# Predictions of a model fitted to DFT (not calculations)

With ML-r²SCAN, we obtain for Mg3 P2 Sc6 Sn5 (Cmcm, orthorhombic) a reflectance (dip in reflectance) of 46.0 %. With ML-r²SCAN, we obtain for C1 Ge4 P3 Sc8 (R-3m, rhombohedral) a unscreened plasma energy of free electrons of 3.29 eV. Calculations on Co57Si17Hf22Sc4 glass with ML-r²SCAN (remark: a learned potential made the glass) yield a mean coordination of 12.1. With ML-r²SCAN, we obtain for Na2 O11 Ti5 (P31m, trigonal) a Young's modulus of 113 GPa. With ML-r²SCAN, we obtain for a (100) slab of Ba11 Bi4 In2 O9 (P2/m, monoclinic) a filled surface states above valence top of 0.193 eV. Calculations on As3 Fe1 Y2 (Cc, monoclinic) with ML-r2SCAN+rVV10 yield a predicted band gap with spin-orbit coupling of 0.01 eV. With ML-r2SCAN + spin-orbit coupling, we obtain for K1 O12 Se2 Ta3 (P-3m1, trigonal) a conduction spin splitting coefficient α of 0.0000 eV Å. With ML-r²SCAN, we obtain for Cs3PdBr5 (P4/mbm) a r2SCAN gap without the coupling of 1.82 eV.